SrZrO3/Sr0.5Pb0.5HfO3 on KTaO3(001) / an ML model of a dielectric-dependent hybrid + SOC (remark: this method failed a lab check) / VBM of SrZrO3 relative to Sr0.5Pb0.5HfO3: -1.22 eV
a-Ta19Mo3Si78 (at.%) / ML-r²SCAN (remark: a learned potential made the glass) / ΔE_form: 0.15 eV atom⁻¹
interface of barium zirconate with strontium stannate, coherently strained to (001)-oriented LaScO3 / an ML model of a dielectric-dependent hybrid + SOC (remark: this method failed a lab check) / VBM of BaZrO3 relative to SrSnO3: 0.22 eV
interface of gallium arsenide with Al0.375Ga0.625As0.6875P0.3125, coherently strained to (001)-oriented InAs / ML-HSE06 + SOC (remark: this method failed a lab check) / CBM of Al0.375Ga0.625As0.6875P0.3125 relative to GaAs: 0.43 eV
orthorhombic rubidium tellurate (Rb2TeO4) [Ama2] / ML-r2SCAN+U / predicted band gap: 3.54 eV
Y2Zn2GeO7 [P-421m], (100) surface / ML-r²SCAN / IP: 6.21 eV
a-Ti0.82Zr0.18O1.83N0.12 / ML-r2SCAN with HSE06's shift (remark: a learned potential made the glass; this method failed a lab check) / predicted Tauc bandgap Eg: 3.73 eV
Hf2Zr5SiNi2B2C4 [P3m1], (11-20) surface / ML-RPBE / energy of hydrogen adsorption with the revised Perdew–Burke–Ernzerhof (RPBE) functional: -0.93 eV
orthorhombic Ca9La2Ge3Se13S3 [Pmn21] / ML-r2SCAN+rVV10 (remark: without LO-TO splitting) / highest optical phonon frequency at Γ: 332 cm^-1
tetragonal KBaTi2Cu35S33 [P4mm] / ML-r2SCAN+rVV10 / incompressibility: 68 GPa
amorphous Nb76Ti15Ge9 oxide / ML-r2SCAN+rVV10 (remark: a learned potential made the glass) / ΔE_form: -2.81 eV atom⁻¹
hexagonal Fe6ZnGa(11-24) slab [P-6m2] / ML-GGA-PBEsol / E_vac − EF: 4.47 eV
monoclinic BeZrSi2O7 [C2], at a temperature of 300 K / ML-r²SCAN / isotope-pure lattice thermal conductivity (LTC): 9.4 W m⁻¹ K⁻¹
cubic tin (Sn) [Fm-3m], dilute solid solution of titanium / ML-r²SCAN / solution energy referenced to the solute's elemental chemical potential: 0.66 eV
a-SiO2–BaO–GeO2 (91 mol% SiO2, 5 mol% BaO, 4 mol% GeO2) / ML-r2SCAN with HSE06's shift (remark: a learned potential made the glass; this method failed a lab check) / predicted Tauc bandgap Eg: 6.59 eV
IF3 [Cmc21] / ML-r2SCAN+rVV10 / G: 9.4 GPa